Al7In3GaF33 (P-1) / ML-r²SCAN / hole effective mass m_p*: 18 m₀
Sn12H32Au2F8N2O6 (P-1, no. 2) / ML-r2SCAN+rVV10 / hole effective mass m_p*: 1.5 m₀
PaLaCa2Sb4 (P2/m, no. 10) / ML-r2SCAN+rVV10 / hole effective mass m_p*: 0.6 m₀
NF3·HF (Cm, no. 8) / ML-r2SCAN+rVV10 / hole effective mass m_p*: 13 m₀
Mn2Sr5N7 (P-1, no. 2) / ML-r²SCAN / hole effective mass m_p*: 6 m₀
LiKSeBr6 (P312, no. 149) / ML-r2SCAN+rVV10 / hole effective mass m_p*: 8 m₀
BaPSe2F (P-31m, no. 162) / ML-r2SCAN+rVV10 / hole effective mass m_p*: 0.9 m₀
C20H24Cl4N2O4Pd (P-1, no. 2) / ML-r2SCAN+rVV10 / hole effective mass m_p*: 16 m₀
CrZnAgF6 (P-31c, no. 163) / ML-r2SCAN+U / hole effective mass m_p*: 7 m₀
MgMn7Te8 (F-43m) / ML-HSE06 with spin-orbit coupling where it matters, averaged at 300 K / avg. m_h* at the HSE06 level: 1.1 m₀
SrCo3C4O12 (Ccce, no. 68) / ML-r2SCAN+U / hole effective mass m_p*: 6 m₀
NiSr4O5 (Cmcm, no. 63) / ML-r2SCAN+U / hole effective mass m_p*: 3 m₀